At the ML-r2SCAN+rVV10 level, NiIrBi4 (P2/m) shows a daylight through a 10 nm film of 21.2 %.
At the ML-DFT-r2SCAN level, LiAg11Au4 (I4/mmm) shows a daylight through a 10 nm film of 59.6 %.
At the ML-DFT-r2SCAN level, Ba2TaGe (Amm2) shows a daylight through a 10 nm film of 33.4 %.
According to ML-DFT-r2SCAN, MoPt3 (P63/mmc) has a daylight through a 10 nm film of 9.8 %.